Estimated by a model fitted to DFT

Calculations on Im-3m Ta(100) on Im-3m Cr(100) with ML-r²SCAN+rVV10 yield a separation work of 3.44 J/m².
With ML-r²SCAN+rVV10, we obtain for a L12 NbRh$_3$(100)/tetragonal V$_8$N(100) junction a separation work of 5.59 J/m².
With ML-r²SCAN+rVV10, we obtain for a monoclinic CoGe(001)/rock-salt LiF(100) junction (remark: this method failed a lab check: work of separation) a separation work of 0.8 J/m².
With ML-r²SCAN+rVV10, we obtain for Cmcm HfSi2(010) on R-3m Ge4As2Te7(0001) (remark: this method failed a lab check: work of separation) a separation work of 1.7 J/m².
Calculations on a CsCl-type LiTl(110)/monoclinic Ga$_2$Se$_3$(010) junction with ML-r²SCAN+rVV10 (remark: this method failed a lab check: work of separation) yield a separation work of 1.11 J/m².
Calculations on Mo(110) in contact with NiSi$_2$(111) (fluorite structure) with ML-r²SCAN+rVV10 (remark: this method has passed no lab check, and failed one on pairs that react) yield an ideal work of separation (W$_{sep}$) of 3.87 J/m².
Calculations on a CsCl-type LiTl(110)/tetragonal Zr$_9$S$_2$(001) junction with ML-r²SCAN+rVV10 yield a separation work of 2.15 J/m².
With ML-r²SCAN+rVV10, we obtain for a hexagonal Ta$_2$AlC(0001)/rhombohedral Ga$_2$O$_3$(01$\bar{1}$2) junction (remark: this method failed a lab check: work of separation) a separation work of 3.39 J/m².
Calculations on a tetragonal SrGa$_4$(112)/rock-salt NdS(100) junction with ML-r²SCAN+rVV10 yield a separation work of 1.06 J/m².
Calculations on P63/m Ba4Ta2O9(0001) on R-3m B6P(0001) with ML-r²SCAN+rVV10 yield a separation work of 0.5 J/m².
With ML-r²SCAN+rVV10, we obtain for a tetragonal AgYTe$_2$(001)/orthorhombic Ag$_2$SiO$_3$(001) junction a separation work of 1.31 J/m².
Calculations on a hexagonal TaSi$_2$(0001)/hexagonal BaAgSb(11$\bar{2}$0) junction with ML-r²SCAN+rVV10 (remark: this method failed a lab check: work of separation) yield a separation work of 1.59 J/m².